Formula & Space group & System & Method & E$_{surf}$ [J/m²] \\
\hline
(3 1 0)-oriented Mg$_{2}$CoIr$_{5}$B$_{2}$ surface & P4/mbm & - & ML-r2SCAN & 2.3 \\
DyScCd2Ni8 & F-43m & (311) surface & ML-r2SCAN & 1.9 \\
LiCr4N5 & C2/m & (101) surface & ML-r2SCAN & 1.2 \\
(0001)-oriented Hf$_{2}$Be$_{3}$Ga surface & P6$_{3}$/mmc & - & ML-r2SCAN & 2.1 \\
(1 0 0)-oriented Hf$_{4}$N$_{5}$ surface & I4/m & - & ML-PBEsol & 1.7 \\
(0 0 1)-oriented La$_{2}$Sc$_{3}$As$_{5}$S$_{20}$ surface & P2$_{1}$ & - & ML-r2SCAN+rVV10 & 0.3 \\
Ta3Cr8Al & P3m1 & (10-16) surface & ML-r2SCAN & 3.3 \\
(2 0 1)-oriented RbLaMoO$_{5}$ surface & C2/m & - & ML-r2SCAN & 0.3 \\
EuPd2Al3 & P6/mmm & (20-21) surface & ML-RPBE & 1.1 \\
(01$\bar{1}$3)-oriented La$_{2}$CBr$_{2}$ surface & P$\bar{3}$m1 & - & ML-r2SCAN+rVV10 & 0.4 \\
HfFeRhGa & F-43m & (110) surface & ML-r2SCAN & 2.1 \\
Al32As8P23N & I-42m & (110) surface & ML-r2SCAN & 1.0 \\
ZnAl$_{2}$S$_{4}$ (zinc thioaluminate) & I$\bar{4}$2m & (1 0 2) surface & ML-r2SCAN+rVV10 & 0.8 \\
(1 0 1)-oriented Hf$_{2}$Mo$_{3}$Ge$_{4}$ surface & Pnma & - & ML-r2SCAN & 1.6 \\
(3 3 1)-oriented KBaGdWO$_{6}$ surface & F$\bar{4}$3m & - & ML-r2SCAN & 1.1 \\
(2 1 0)-oriented SrAgZn surface & Pnma & - & ML-r2SCAN+rVV10 & 0.8 \\
(1 1 $\bar{1}$)-oriented Ba$_{4}$As$_{3}$ surface & C2/m & - & ML-r2SCAN+D4 & 0.5 \\
(1 1 2)-oriented LiPbS$_{4}$ surface & C2 & - & ML-r2SCAN & 0.2 \\
(10$\bar{1}$4)-oriented Zr$_{5}$Mn$_{10}$Nb$_{4}$V$_{2}$Fe surface & R$\bar{3}$m & - & ML-r2SCAN & 2.3 \\
(1 1 1)-oriented La$_{3}$AgY$_{3}$ surface & Cmcm & - & ML-r2SCAN & 0.9 \\
Cs2Cd2O3 & P21/c & (001) surface & ML-r2SCAN & 0.4 \\
CaAg12 & I4/mmm & (301) surface & ML-r2SCAN & 0.9 \\
Hf11ThNb2N14 & I41/amd & (110) surface & ML-r2SCAN & 1.6 \\
(1 1 $\bar{1}$)-oriented Y$_{24}$Al$_{7}$SiO$_{48}$ surface & P1 & - & ML-r2SCAN & 1.2 \\
(0 1 1)-oriented LaCuSnSe$_{2}$S surface & Cmcm & - & ML-r2SCAN & 0.3 \\
(01$\bar{1}$2)-oriented Fe$_{3}$Ir$_{4}$ surface & R$\bar{3}$m & - & ML-r2SCAN & 2.5 \\
Ba2CuTe3 & P1 & (011) surface & ML-r2SCAN & 0.3 \\
(1 1 0)-oriented ThRh$_{2}$B$_{2}$C surface & I4/mmm & - & ML-r2SCAN & 1.9 \\
Li3MgTaO5 & P-1 & (01-1) surface & ML-r2SCAN & 1.0 \\
Zr5B4 & Immm & (015) surface & ML-r2SCAN & 2.2 \\
BaZn2CoGeO5 & P-1 & (110) surface & ML-r2SCAN+rVV10 & 0.8 \\
Pb3MnTe4 & P4/mmm & (001) surface & ML-r2SCAN+rVV10 & 0.3 \\